Q: What does ML-r2SCAN+U give for monoclinic BaNi(SO$_{3}$)$_{2}$ (C2/c, No. 15)?
A: The effective hole mass for density of states calculations is 6.2 m₀.